These calculated values have been blurred a little, so none is exact

## polar orthorhombic HfO2, Sr on Hf's site next to Ta on Hf's site
approximate HSE06 results
remark: some electrons of Sr_Hf–Ta_Hf(-4) may be the host's own
location of ε(-2/-4) above the valence band edge: 5.39 eV